Estimated by a model fitted to DFT

film of trigonal Ti3O(0001) on hexagonal MoTe2(0001) by ML-estimated r²SCAN+rVV10 (remark: this method failed a lab check: work of separation) → W_sep 1.9 J m⁻²
film of monoclinic YNbO4(010) on orthorhombic YF3(101) by ML-estimated r²SCAN+rVV10 → W_sep 0.8 J m⁻²
film of hexagonal Zr(10-10) on PbFCl-type LaSF(001) by ML-estimated r²SCAN+rVV10 (remark: this method failed a lab check: work of separation) → W_sep 1.8 J m⁻²
film of tetragonal Ta2Ni(211) on cubic Si(111) by ML-estimated r²SCAN+rVV10 (remark: this method failed a lab check: work of separation) → W_sep 4.4 J m⁻²